amorphous Ta65Hf35 oxynitride with 5% N
functional: ML-r2SCAN+rVV10
remark: a learned potential made the glass
E_form: -3.16 eV atom⁻¹

Co (Fm-3m), dilute limit of Hf doping
functional: ML-DFT (r2SCAN)
heat of solution with respect to the pure elemental solute: -0.18 eV

Au(001) on an AlN(11−20) substrate
functional: ML-r2SCAN+rVV10 with HSE06 band edges
Schottky barrier Φn: 3.32 eV

PtZnGa4 (Immm)
functional: ML-DFT (r2SCAN)
incompressibility: 95 GPa

Zr2O(SO4) (I41/a)
functional: ML-r2SCAN+rVV10
E_f: -2.93 eV atom⁻¹

Zn25In3Ga5Te2 (P4mm)
functional: ML-DFT (r2SCAN)
plasma energy: 5.91 eV

WMoSe2S2 (P-6m2), F on S's site, in the growth that favours it most
functional: ML-r2SCAN+rVV10 with HSE06 band edges
remark: further charges may be stable
formation energy with the Fermi level at midgap: 1.71 eV

Fm-3m Pd(100)/P-4m2 Si3Ge(112) [diamond structure (110)]
functional: ML-r2SCAN+rVV10 with HSE06 band edges
remark: this method failed a lab check
Schottky barrier Φn: 0.53 eV

Ba8In6O17 (C2/m)
functional: ML-DFT (r2SCAN)
incompressibility: 89 GPa

Fm-3m VN(100) on P-3m1 Ge2As2Te5(0001)
functional: ML-r2SCAN+rVV10 with HSE06 band edges
remark: this method failed a lab check
Schottky barrier Φn: -0.14 eV

NaH2PO4 (P1)
functional: ML-DFT (r2SCAN)
remark: without LO-TO splitting
ω_max(Γ): 3094 1/cm

V4MnRu (P4/mmm), (001) slab
functional: ML-DFT (r2SCAN)
surface energy: 2.75 J m-2

Sn (I41/amd), dilute limit of Ba doping
functional: ML-DFT (r2SCAN)
heat of solution with respect to the pure elemental solute: -1.16 eV

Sr3As4O12Br2 (P-3), S on O's site
functional: ML-r2SCAN+rVV10 with HSE06 band edges
remark: further charges may be stable
(+1/0) donor level above the valence band: 1.10 eV

Nb8Ga2Co3S12 (P-3m1)
functional: ML-DFT (PBEsol)
incompressibility: 93 GPa

Y2AuPd7Al2 (Pmmm)
functional: ML-DFT (r2SCAN)
shear modulus: 54 GPa